Crystal & Space group & Functional & γ$_{surf}$ [J/m^2] \\
\hline
(100) C2 Fe2 Nb1 surface & P$\bar{1}$, no. 2 & ML-r2SCAN+rVV10 & 2.08 \\